Surrogate-model predictions

crystal	symmetry	case	functional	remark	result
YF3	Pnma	Ga migration by the interstitial mechanism, orthorhombic, charge +1	ML-estimated r2SCAN	-	migration barrier 0.97 eV
alpha-quartz silica	-	beryllium–zinc defect pair (Be_Si–Zn_Si)	estimated HSE06	shallow levels aren't counted	(0/−1) level's depth below the conduction band minimum 5.8 eV
hafnium oxide	Pca2_1	tin–vacancy defect pair (Sn_Hf–V_Hf)	estimated HSE06	shallow levels aren't counted	(−4/−6) level's depth below the conduction band minimum 0.9 eV
ceria (CeO2)	Fm-3m	Ge on Ce's site next to P on O's site	estimated HSE06	shallow levels aren't counted	(−1/−3) level's depth below the conduction band minimum 0.03 eV
cubic indium phosphide	F-43m	vacancy–carbon defect pair (V_P–C_i)	ML-predicted HSE06	-	pair binding energy (positive if bound) for (V_P-C_i)^+3 formed from V_P^+1 + C_i^+2 1.07 eV
4H-silicon carbide	P6_3mc	potassium–oxygen defect pair (K_Si–O_i)	ML-HSE06	-	pair binding energy (positive if bound) for (K_Si-O_i)^-1 formed from K_Si^-1 + O_i^0 1.71 eV
diamond-cubic silicon	Fd-3m	vacancy-assisted diffusion of substitutional zirconium on silicon sites, q = 0	ML-r2SCAN	-	migration barrier 2.35 eV
alpha-alumina	R-3c	scandium–titanium defect pair (Sc_Al–Ti_Al)	ML-estimated HSE06	shallow levels aren't counted	(+1/0) level relative to the valence band maximum 4.07 eV
wurtzite zinc oxide	P6_3mc	arsenic–vacancy defect pair (As_O–V_Zn)	ML-estimated HSE06	-	pair binding energy (positive if bound) for (As_O-V_Zn)^-2 formed from As_O^0 + V_Zn^-2 1.61 eV
IGZO	P2/m	barium–phosphorus defect pair (Ba_Ga–P_Ga), compositionally ordered alloy	ML-predicted HSE06	shallow levels aren't counted	(+3/+2) level relative to the valence band maximum 0.14 eV
zinc-blende ZnS	F-43m	antimony–yttrium defect pair (Sb_Zn–Y_Zn)	ML-estimated HSE06	shallow levels aren't counted	(+2/+1) level relative to the valence band maximum 2.01 eV
quartz-type germanium dioxide	-	calcium–sodium defect pair (Ca_Ge–Na_Ge)	surrogate HSE06	shallow levels aren't counted	(−3/−4) level relative to the valence band maximum 4.41 eV
monoclinic gallium oxide	-	copper–oxygen defect pair (Cu_i–O_i)	estimated HSE06	-	pair binding energy (positive if bound) for (Cu_i-O_i)^-1 formed from Cu_i^+1 + O_i^-2 1.46 eV
monoclinic zirconia	P2_1/c	germanium–iron defect pair (Ge_Zr–Fe_i)	ML-estimated HSE06	-	pair binding energy (positive if bound) for (Ge_Zr-Fe_i)^+1 formed from Ge_Zr^0 + Fe_i^+1 0.63 eV
fcc gold	Fm-3m	vacancy-assisted diffusion of substitutional magnesium on gold sites	ML-estimated r2SCAN	-	migration barrier 0.62 eV
β-silicon nitride	-	arsenic–carbon defect pair (As_N–C_i)	ML-estimated HSE06	-	pair binding energy (positive if bound) for EF at midgap 1.09 eV
bulk 2H-molybdenum disulfide	P6_3/mmc	antimony hopping between interstitial positions, q = +3	ML-estimated r2SCAN	-	migration barrier 1.49 eV
wurtzite GaN	P63mc	P on N's site next to Sn on Ga's site	ML-estimated HSE06	-	pair binding energy (positive if bound) for (P_N-Sn_Ga)^+1 formed from P_N^0 + Sn_Ga^+1 -0.06 eV
rhombohedral lanthanum aluminate	R-3c	arsenic–hydrogen defect pair (As_O–H_i)	ML-predicted HSE06	-	pair binding energy (positive if bound) for (As_O-H_i)^+6 formed from As_O^+5 + H_i^+1 -0.41 eV
hexagonal lanthanum oxide	-	carbon–vacancy defect pair (C_La–V_La)	ML-estimated HSE06	shallow levels aren't counted	(−6/−8) level's depth below the conduction band minimum 0.52 eV
sinoite (disilicon dinitride oxide)	-	hafnium–vacancy defect pair (Hf_Si–V_Si)	ML-predicted HSE06	shallow levels aren't counted	(−1/−2) level's depth below the conduction band minimum 3.62 eV
hafnium silicate	I4_1/amd	aluminum–fluorine defect pair (Al_Hf–F_i)	estimated HSE06	-	pair binding energy (positive if bound) for (Al_Hf-F_i)^-2 formed from Al_Hf^-1 + F_i^-1 -0.31 eV
diamond-cubic Ge	Fd-3m	Al on Ge's site next to interstitial C	surrogate HSE06	shallow levels aren't counted	(0/−1) level relative to the valence band maximum 0.45 eV
HZO	Pc	tungsten–potassium defect pair (W_Hf–K_i), compositionally ordered alloy	surrogate HSE06	-	pair binding energy (positive if bound) for neutral defects 1.12 eV